This document contains no calculations or measurements, only machine-learned estimates of what each named method would give. Some random noise has been added.

If you need the interface segregation energy for the C-on-Si substitution at the boundary between Si(111) and a film of PtSn (remark: an idealized interface), estimated r2SCAN gives about -0.8 eV.
For a system consisting of the Se_Si substitutional defect at the interface of Cd on Si(111) (remark: an idealized interface), the estimated r2SCAN bulk-to-interface transfer energy (dopant energy at the best interface site minus that in the semiconductor) is -1.81 eV.
Here the energy of segregation (dopant at the optimal interface site minus dopant in the semiconductor) for one Pt atom in an interstitial position at the plane of contact between amorphous SnO2 and Si(001) (remark: an idealized interface; a learned potential made the glass) is given by estimated r2SCAN as about -0.64 eV.
The value we adopt for the estimated r2SCAN segregation energy of Cr at an interstitial site at the interface of Si(001) with an overlayer of amorphous Ta0.7La0.3O2.2 (remark: an idealized interface; a learned potential made the glass) is -0.1 eV.
In this work, the segregation energy per atom (most stable interface position minus a position inside the semiconductor) for one Pd atom in an interstitial position at the In (body-centred tetragonal)/Si(110) interface (remark: an idealized interface) at the estimated r2SCAN level is -1.9 eV.
Based on estimated r2SCAN, the dopant segregation energy (positive if the dopant prefers the semiconductor interior to every interface site) for an interface between PtGe2 and Si(110) containing Pt at an interstitial site (remark: an idealized interface) is estimated at -1.8 eV.
As for a substitutional Se atom at the buried interface of In-covered Si(111) (remark: an idealized interface), the interface segregation energy (lowest-energy interface site minus semiconductor bulk site) with estimated r2SCAN comes out at about -1.45 eV.
Based on estimated r2SCAN, the best-site segregation energy (interface minus semiconductor interior) for the Gd3Si5 (AlB2 type with ordered vacancies)/Ge(110) interface with a single Zr interstitial (remark: an idealized interface) is estimated at -4.5 eV.
The entry for a single C atom replacing Si at the buried interface of Sr-covered Si(111) (remark: an idealized interface) records the estimated r2SCAN dopant segregation energy as -0.7 eV.
The value we adopt for the estimated r2SCAN segregation energy per atom (most stable interface position minus a position inside the semiconductor) of interstitial S at an interface site in the Sr5Ge3/Ge(110) stack (remark: an idealized interface) is -4.1 eV.
For the segregation energy (best interface site versus semiconductor bulk, negative values favour pile-up) for an extra Nb atom between lattice sites placed at the Lu (hcp)-on-SiGe(001) interface (remark: an idealized interface), the estimated r2SCAN value is -1.38 eV.
The bulk-to-interface transfer energy (dopant energy at the best interface site minus that in the semiconductor) for an interface between YGa6 (relaxed from COD 1523759) and Si(001) containing Cr at an interstitial site (remark: an idealized interface), according to estimated r2SCAN, is -0.54 eV.
For a single Nb interstitial at the interface between Ni2Ge and Si(110) (remark: an idealized interface), the estimated r2SCAN segregation energy (energy change on moving the dopant from inside the semiconductor to its most stable interface site) is -2.12 eV.
